Compound & Symmetry & Functional & Remark & Result \\
\hline
non-crystalline Si-Sc-K-O (cation ratio Si:Sc:K = 69:24:7) & - & ML-r²SCAN+rVV10 & a learned potential made the glass & density 2.6 g/cm³ \\
amorphous Fe66N19B15 & - & ML-r2SCAN & a learned potential made the glass & formation energy 0.0 eV/atom \\
NaBaP3O9·3H2O & P-1 & ML-r2SCAN & - & bulk modulus 32 GPa \\
Zn0.625Mg0.375Te/InP0.4375Sb0.5625 on Ge(110) & - & ML-HSE06+SOC & this method failed a lab check & hole barrier from the first layer into the second -0.8 eV \\
amorphous cobalt-niobium (77 at.% Co and 23 at.% Nb) & - & ML-r2SCAN & a learned potential made the glass & formation energy 0.1 eV/atom \\
hexagonal Re(0001) on top of trigonal Te(10$\bar{1}$0) & - & ML-r²SCAN+rVV10 with HSE06 band edges & this method failed a lab check & electron barrier 0.3 eV \\
junction between Al$_{0.5}$Ga$_{0.5}$As$_{0.625}$P$_{0.375}$ and GaSb$_{0.1875}$P$_{0.8125}$, coherently strained to (110)-oriented GaAs & - & ML-HSE06+SOC & this method failed a lab check & hole barrier from the first layer into the second -0.4 eV \\
TiSi$_{2}$(021) (Cmcm) on top of rhombohedral KPrTe$_{2}$(10$\bar{1}$4), coincidence cell 2 & - & ML-r²SCAN+rVV10 with HSE06 band edges & this method failed a lab check; 4f levels left out & electron barrier 0.7 eV \\
CaLiSc$_{2}$In$_{4}$ & P2/m, #10 & ML-r²SCAN+rVV10 & - & plasma frequency 3.7 eV \\
Si3AsP2 & C2/m & ML-HSE06 & - & predicted band gap 1.4 eV \\
ordered Cu$_{2}$Cd$_{0.875}$Zn$_{0.125}$La$_{4}$ & I$\bar{4}$, #82 & ML-PBEsol & - & formation energy -0.2 eV per atom \\
KNbO3/Y0.5Bi0.5ScO3 on LaScO3(001) & - & an ML model of a dielectric-dependent hybrid+SOC & this method failed a lab check & electron barrier from the first layer into the second 1.9 eV \\